Surrogate-model predictions

| Crystal | Space group | Case | Method | Remark | Result |
|---|---|---|---|---|---|
| HfSiO₄ | I4₁/amd, tetragonal | Mn–Ag defect pair (Mnᵢ–Ag(Hf)) | ML-predicted HSE06 hybrid DFT | shallow levels aren't counted | trap level Et − Ev (3-/4-) 6.94 eV |
| 4H-SiC | - | Be–F defect pair (Beᵢ–F(C)) | surrogate HSE06 hybrid DFT | - | Eb for neutral pair from neutral constituents (energy released on pairing) 2.18 eV |
| bixbyite Y₂O₃ | - | vacancy-assisted diffusion of substitutional S on O sites, charge state 0 | estimated r2SCAN meta-GGA | - | migration barrier 2.89 eV |
| wurtzite GaN | P63mc | Ni on Ga's site next to a vacancy of Ga | surrogate HSE06 hybrid DFT | - | Eb for neutral pair from neutral constituents (energy released on pairing) 0.85 eV |